Machine-learning estimates, not calculations

Within ML-estimated r2SCAN+rVV10, Au(111) on C-ended W2C(110) (ζ-Fe2N structure) (remark: this method has passed no lab check, and failed one on pairs that react) is found to have a work of separation of 2.29 J/m².
trigonal SrZn2P2(10-11) with a rhombohedral RbTbSe2(10-11) overlayer was studied in ML-estimated r2SCAN+rVV10, where its work of separation equals 0.54 J/m².
half-Heusler ZrCoBi(100) with an orthorhombic zirconium monosilicide (010) overlayer was studied in ML-estimated r2SCAN+rVV10 (remark: this method failed a lab check: work of separation), where its work of separation equals 2.69 J/m².
Within ML-estimated r2SCAN+rVV10, hexagonal InGaO3(0001) with a tetragonal PaAs2(001) overlayer (remark: this method failed a lab check: work of separation) is found to have a work of separation of 1.85 J/m².
tetragonal niobium arsenide (001) with a CrB-type nickel monoboride (110) overlayer was studied in ML-estimated r2SCAN+rVV10, where its work of separation equals 4.58 J/m².
D03 triiron aluminide (100) with a CsCl-type YbPd(111) overlayer was studied in ML-estimated r2SCAN+rVV10, where its work of separation equals 2.88 J/m².
cubic beryllium selenide (110) with a tetragonal bismuth oxyselenide (103) overlayer was studied in ML-estimated r2SCAN+rVV10, where its work of separation equals 0.61 J/m².
Within ML-estimated r2SCAN+rVV10, P6/mmm YCo5(0001) on P6/mmm BaAg5(0001) is found to have a work of separation of 2.72 J/m².
PuBr3-type dysprosium chloride (001) with a rhombohedral trinickel diselenide (10-11) overlayer was studied in ML-estimated r2SCAN+rVV10 (remark: this method failed a lab check: work of separation), where its work of separation equals 0.38 J/m².
P6/mmm SrAg5(11-21) on Pcca BiGaO3(100) was studied in ML-estimated r2SCAN+rVV10 (remark: this method failed a lab check: work of separation), where its work of separation equals 1.2 J/m².
Within ML-estimated r2SCAN+rVV10, rhombohedral KPrS2(10-14) with a B2 TiTc(100) overlayer (remark: this method failed a lab check: work of separation) is found to have a work of separation of 1.67 J/m².
Within ML-estimated r2SCAN+rVV10, Pm-3n Nb3Te(100) on Fm-3m Au(110) is found to have a work of separation of 3.38 J/m².
Within ML-estimated r2SCAN+rVV10, cubic ZrMo2(111) with a C15 ZrW2(111) overlayer is found to have a work of separation of 6.68 J/m².
Within ML-estimated r2SCAN+rVV10, Fm-3m CoSi2(111) on P-3m1 CaMg2As2(10-11) (remark: this method failed a lab check: work of separation) is found to have a work of separation of 1.03 J/m².
Within ML-estimated r2SCAN+rVV10, orthorhombic Pt2Ge3(100) with a D03 triiron aluminide (111) overlayer is found to have a work of separation of 3.8 J/m².
W-terminated tungsten carbide (0001) (tungsten carbide structure) with a gallium(010) overlayer was studied in ML-estimated r2SCAN+rVV10 (remark: this method has passed no lab check, and failed one on pairs that react), where its work of separation equals 3.57 J/m².
Within ML-estimated r2SCAN+rVV10, rhombohedral Ga3PO7(11-20) with a fcc platinum(100) overlayer (remark: this method failed a lab check: work of separation) is found to have a work of separation of 2.02 J/m².
WC-type zirconium monotelluride (10-10) with a cubic ZrRh3(110) overlayer was studied in ML-estimated r2SCAN+rVV10, where its work of separation equals 2.57 J/m².
Within ML-estimated r2SCAN+rVV10, Fm-3m Al(100) on P63/mmc Dy(10-11) is found to have a work of separation of 2.5 J/m².
Within ML-estimated r2SCAN+rVV10, cubic Co2MnGa(111) with a C15 ScNi2(100) overlayer is found to have a work of separation of 4.43 J/m².
cubic cobalt disilicide (111) with a tetragonal VNi3(112) overlayer was studied in ML-estimated r2SCAN+rVV10, where its work of separation equals 4.19 J/m².
trigonal SrMg2As2(0001) with an α-MoB(001) overlayer was studied in ML-estimated r2SCAN+rVV10 (remark: this method failed a lab check: work of separation), where its work of separation equals 1.37 J/m².
Within ML-estimated r2SCAN+rVV10, perovskite NdRhO3(001) with an orthorhombic BiTi8O7(010) overlayer (remark: this method failed a lab check: work of separation) is found to have a work of separation of 3.01 J/m².
rhombohedral cadmium cyanamide (01-12) with a cubic YIr2(111) overlayer was studied in ML-estimated r2SCAN+rVV10 (remark: this method failed a lab check: work of separation), where its work of separation equals 1.79 J/m².